Estimates for ideal, clean interfaces

A15 Nb3Au(110)/orthorhombic Cu3Sn(100) interface by ML-estimated r2SCAN+rVV10 => work of separation per unit area 3.53 J m⁻²